Approximate values from a learned model for possibly hypothetical materials:

| Compound | Space group | Functional | Remark | Result |
|---|---|---|---|---|
| Ga4 Hg1 Rh5 | P4/mmm | ML-r2SCAN, from the Fermi surface | - | mean plasma frequency 4.4 eV |
| C₂₂H₂₄N₂O₆ | Pbcm | ML-DFT-r2SCAN | - | hole mass 8 m_e |
| junction between Mg₀.₀₆₂₅Cd₀.₉₃₇₅S and InP₀.₈₁₂₅As₀.₁₈₇₅, strained to MgS₀.₃₁₂₅Se₀.₆₈₇₅ (001) | - | ML-HSE06 with spin–orbit coupling | this method failed a lab check | electron barrier from the first layer into the second 0.1 eV |
| amorphous arsenic-antimony-tellurium (29 at.% As, 31 at.% Sb and 40 at.% Te) | - | ML-r2SCAN+rVV10 | a learned potential made the glass | density 5.7 g/cm³ |